Neural-network predictions (not simulated directly).

Task: estimate the ML-r2SCAN result for amorphous Co74B21P5 (remark: a learned potential made the glass).
Answer: density 8.15 g/cm³

Q: What does ML-r2SCAN+rVV10 give for amorphous (ZrO$_2$)$_{0.36}$(SiO$_2$)$_{0.339}$(SrO)$_{0.243}$(B$_2$O$_3$)$_{0.058}$ (remark: a learned potential made the glass)?
A: The density is 3.90 g/cm³.